Compound  Space group  System  Theory  Remark  ε(+1/0) − Ev [eV]
ZrSe3  P21/m  Cl on Se's site  ML-r2SCAN+rVV10 with HSE06 band edges  further charges may be stable  1.00